Estimated by a model fitted to DFT

## HfO2 (space group Pca21), vacancy of Hf next to interstitial Li
ML-predicted HSE06 results
binding energy (positive if they attract) (Fermi level at the host's own trapped hole's level): 1.87 eV

## α-Al2O3 (space group R-3c), I on O's site next to Mo on Al's site
estimated HSE06 results
binding energy (positive if they attract) (between neutral defects): 2.78 eV

## alpha-GaN, (Be(i) + Vac(Ga)) complex
estimated HSE06 results
binding energy (positive if they attract) (v_Ga(-3) + Be_i(+2) → v_Ga–Be_i(-1)): 5.42 eV

## h-BN (space group P63/mmc), P on B's site next to Si on B's site
estimated HSE06 results
binding energy (positive if they attract) (Fermi level at mid-gap): 0.38 eV

## wurtzite AlN, (Fe(Al) + Cl(N)) complex
ML-HSE06 results
binding energy (positive if they attract) (Cl_N(+2) + Fe_Al(-1) → Cl_N–Fe_Al(+1)): 1.92 eV

## zinc-blende GaSb (space group F-43m), Sc on Ga's site next to Zn on Ga's site
surrogate HSE06 results
binding energy (positive if they attract) (Fermi level at the valence band's top): 0 eV

## zinc-blende SiC, (Vac(Si) + Sn(Si)) complex
ML-HSE06 results
remark: shallow levels aren't counted
transition level above valence band (+1/0): 0.12 eV

## monoclinic Ga2O3, (Fe(i) + Ge(Ga)) complex
ML-predicted HSE06 results
remark: shallow levels aren't counted
transition level above valence band (+3/+2): 1.73 eV

## A-La2O3, (Cl(O) + C(O)) complex
surrogate HSE06 results
remark: shallow levels aren't counted
transition level below conduction band (+1/0): 2.18 eV

## C (space group Fd-3m), Ag on C's site next to O on C's site
surrogate HSE06 results
remark: shallow levels aren't counted
transition level below conduction band (0/-1): 3.33 eV

## InGaZnO4 (space group P2/m, monoclinic), (Cr(i) + Vac(In)) complex, long-range-ordered alloy
estimated HSE06 results
remark: shallow levels aren't counted
transition level above valence band (+3/+1): 0.46 eV

## rhombohedral LaAlO3 (space group R-3c, rhombohedral), (Zr(La) + Ta(Al)) complex
ML-estimated HSE06 results
binding energy (positive if they attract) (Ta_Al(0) + Zr_La(0) → Ta_Al–Zr_La(0)): 0.56 eV